Estimated by a model fitted to DFT

Crystal  Space group  System  Method  Remark  Result
β-gallium(III) oxide  C2/m  defect pair of O-site N and Ga-site La  surrogate HSE06  -  binding energy (La_Ga^{0} + N_O^{2+} ⇌ (La_Ga-N_O)^{2+}, positive = bound) -0.07 eV
zinc-blende boron arsenide  F-43m  B-vacancy-assisted migration of B-site Ca, q=-4  surrogate HSE06  -  migration barrier 4 eV
α-quartz silica  P3_221  defect pair of a Li interstitial defect and an O vacancy  ML-estimated HSE06  -  binding energy (V_O^{0} + Li_i^{+} ⇌ (V_O-Li_i)^{+}, positive = bound) -0.11 eV
diamond cubic silicon  Fd-3m  defect pair of an O interstitial defect and substitutional O  surrogate HSE06  shallow levels aren't counted  (2+/+) CTL above the VBM 0.16 eV
fluorite-type calcium fluoride  Fm-3m  interstitial Ga (Ga_i) diffusion, q=+1  ML-estimated r2SCAN  -  migration barrier 1.17 eV
monoclinic hafnia  P2_1/c  interstitial vanadium diffusion, q=+3  surrogate r2SCAN  -  migration barrier 2.6 eV
3C-silicon carbide  F-43m  interstitial Cl (Cl_i) diffusion, q=+3  ML-estimated HSE06  -  migration barrier 2.71 eV
cubic yttria  -  defect pair of a Be interstitial defect and Y-site Sn  ML-predicted HSE06  -  binding energy (Sn_Y^{+} + Be_i^{2+} ⇌ (Sn_Y-Be_i)^{3+}, positive = bound) -0.18 eV
zinc-blende Si0.5Ge0.5  -  defect pair of Ge-site Sb and Si-site Fe, compositionally ordered alloy  estimated HSE06  -  binding energy (Fe_Si^{0} + Sb_Ge^{+} + e⁻ ⇌ (Fe_Si-Sb_Ge)^{0}, positive = bound) 0.27 eV
θ-aluminum oxide  C2/m  defect pair of Al-site Ti and O-site F  ML-estimated HSE06  shallow levels aren't counted  (2+/+) CTL above the VBM 2.82 eV
orthorhombic yttrium fluoride  Pnma  interstitial Ni (Ni_i) diffusion, q=+3  ML-predicted r2SCAN  -  migration barrier 1.92 eV
ZnSe  F-43m  Ge migration by the interstitial mechanism, zinc-blende, charge -2  surrogate r2SCAN  -  migration barrier 0.95 eV
m-zirconium dioxide  -  defect pair of a Na interstitial defect and a Zr vacancy  surrogate HSE06  -  binding energy (V_Zr^{4-} + Na_i^{+} ⇌ (V_Zr-Na_i)^{3-}, positive = bound) 3.02 eV
magnesium oxide (MgO)  Fm-3m  defect pair of Mg-site Zn and Mg-site B  ML-HSE06  shallow levels aren't counted  (+/0) CTL above the VBM 5.39 eV
rhombohedral perovskite LAO  -  defect pair of a Fe interstitial defect and La-site Sr  estimated HSE06  -  binding energy (E_F at midgap, positive = bound) 0.32 eV
diamond-cubic germanium  Fd-3m  defect pair of a Na interstitial defect and a Cu interstitial defect  ML-estimated HSE06  shallow levels aren't counted  (2+/0) CTL above the VBM 0.64 eV
zinc-blende GaAs  F-43m  interstitial H next to interstitial Mn  estimated HSE06  -  binding energy (H_i^{-} + Mn_i^{+} ⇌ (H_i-Mn_i)^{0}, positive = bound) 1.38 eV
2H-tungsten diselenide  -  defect pair of Se-site P and W-site B  ML-predicted HSE06  shallow levels aren't counted  acceptor ionization energy (0/-) 0.46 eV
CuAu-I ordered In0.5Ga0.5As  -  defect pair of In-site Na and In-site B, compositionally ordered alloy  surrogate HSE06  shallow levels aren't counted  (-/2-) CTL above the VBM 0.28 eV
cubic gallium antimonide  -  defect pair of a F interstitial defect and Sb-site C  ML-estimated HSE06  -  binding energy (C_Sb^{-} + F_i^{-} ⇌ (C_Sb-F_i)^{2-}, positive = bound) -0.1 eV
hafnon (hafnium silicate)  -  defect pair of Si-site Ni and Si-site La  ML-predicted HSE06  -  binding energy (La_Si^{+} + Ni_Si^{+} ⇌ (La_Si-Ni_Si)^{2+}, positive = bound) 0.76 eV
BeO  P63mc  Br migration by the interstitial mechanism, wurtzite, charge +3  ML-r2SCAN  -  migration barrier 2.71 eV
rutile germania  P4_2/mnm  defect pair of O-site Te and Ge-site Mo  ML-predicted HSE06  shallow levels aren't counted  (4+/2+) CTL above the VBM 0.56 eV
wurtzite gallium nitride  P6_3mc  defect pair of a C interstitial defect and N-site C  surrogate HSE06  shallow levels aren't counted  (+/0) CTL above the VBM 2.44 eV